Surrogate-model predictions for known or invented materials (not simulated directly).

Ga6As4O15 [P-1] by ML-r2SCAN shifted to the HSE06 gap → estimated absorption onset relative to the band gap 0.16 eV